Approximate values: calculated results with some random noise added.

The entry for F_S–Ti_Mo in molybdenite (molybdenum disulfide) (P6_3/mmc) records the approximate DFT-HSE06 complex binding energy for F_S^× + Ti_Mo′ -> (F_S-Ti_Mo)′ (> 0 is attractive) as about 1.51 eV.
Entry for La on Hf's site next to S on O's site in monoclinic HfO2 (P21/c) (remark: a level of La_Hf–S_O may be missing): approximate DFT-HSE06 complex binding energy for La_Hf′ + S_O^•• -> (La_Hf-S_O)^• (> 0 is attractive) = about 1.0 eV.
The E_b (solute–vacancy, positive = attractive) obtained with approximate DFT-r2SCAN for vacancy-mediated Au diffusion on the Ir sublattice in iridium (Fm-3m, fcc) is about 0.33 eV.
Note that the approximate r2SCAN+rVV10 with HSE06 band edges barrier height for electrons going from WS2 to PtTeSe for a PtTeSe/WS2 heterobilayer is about -1.2 eV.
Note on the Pd3Pb/GaAs(001) contact (remark: this method failed its lab check): E_c − E_F at the interface with approximate r2SCAN with HSE06 band edges is about 0.70 eV.
According to approximate r2SCAN+rVV10 with HSE06 band edges, the E_F − E_v at the interface for 1L ZrSe3 in contact with Ag(111) (remark: the sheet didn't stay whole; this method failed a lab check: a barrier's change between two contacts, against spectra) equals about 1.15 eV.
The approximate HSE06 + spin-orbit coupling value of the barrier height for electrons going from InAs to Al0.5625Ga0.4375As0.25Sb0.75 for the InAs–Al0.5625Ga0.4375As0.25Sb0.75 heterointerface grown on InAs(001) is about 1.3 eV.
Density functional theory with approximate DFT-HSE06 puts the complex binding energy for neutral defects (> 0 is attractive) for Si_La–V_La in hexagonal lanthanum oxide (remark: the host may rearrange around Si_La–v_La(0); Si_La–v_La can rearrange into a lower defect; the host may rearrange around v_La(0)) at 3.73 eV.
In the approximate DFT-HSE06 description of interstitial Ni (Ni_i) diffusion in germanium dioxide (P3_121, α-quartz, q=+2, unpaired electrons: 2), the migration energy along [0 0 1] is 0.17 eV.
Applied to Sn_In–O_i in IGZO (P2/m, ordered arrangement of the alloy atoms) (remark: Sn_In–O_i(-1) is lower with its parts further apart), approximate DFT-HSE06 gives the metastable charge-state transition level (0/-) under the CBM as about 0.63 eV.
